Within ML-r2SCAN, triclinic ordered Ba0.25Sr0.75LiPaO5 in P-1 is found to have an effective mass of electrons of 17.7 m_0.

Within ML-r2SCAN+rVV10, rhombohedral Ag2HfBr6 in R-3 is found to have an effective mass of electrons of 1.64 m_0.

Within ML-r2SCAN+U, orthorhombic FeAlTe3 in Pna21 is found to have an effective mass of electrons of 4.2 m_0.

monoclinic KCoInCl6 in C2 was studied in ML-r2SCAN+U+rVV10, where its effective mass of electrons equals 27.3 m_0.

Within ML-r2SCAN, AcNbO4 in P2/c is found to have an effective mass of electrons of 2.16 m_0.

Within ML-r2SCAN, triclinic Sb3O2(AsO4)2 in P-1 is found to have an effective mass of electrons of 2.9 m_0.

Within ML-r2SCAN+rVV10, orthorhombic FrTl3Br4 in Cmmm is found to have an effective mass of electrons of 0.39 m_0.

tetragonal Rb3AuF6 in P4/mnc was studied in ML-r2SCAN, where its effective mass of electrons equals 3.7 m_0.

Within ML-r2SCAN, tetragonal Zn3BeS4 in I-42m is found to have an effective mass of electrons of 0.246 m_0.

monoclinic K2Sr3Br8 in C2/m was studied in ML-r2SCAN+rVV10, where its effective mass of electrons equals 0.42 m_0.

cubic CaZr3O4F6 in Fm-3m was studied in ML-r2SCAN, where its effective mass of electrons equals 3.0 m_0.

Within ML-r2SCAN, orthorhombic Mg2OTe in Pmmn is found to have an effective mass of electrons of 0.35 m_0.

monoclinic KScP2S7 in C2 was studied in ML-r2SCAN+rVV10, where its effective mass of electrons equals 1.40 m_0.

Within ML-r2SCAN+rVV10, tetragonal Sr8P5Cl in I-4 is found to have an effective mass of electrons of 0.55 m_0.

triclinic CsB3Br2Cl in P1 was studied in ML-r2SCAN, where its effective mass of electrons equals 0.91 m_0.

Within ML-r2SCAN+U, CoPdPt2O6 in Cmmm is found to have an effective mass of electrons of 2.76 m_0.